Estimated by a model fitted to DFT

monoclinic HfO2, F substituting for O with the Ni interstitial as its nearest neighbour by ML-estimated HSE06 → energy released by the reaction F_O(+1) + Ni_i(+2) → F_O–Ni_i(+3) -0.46 eV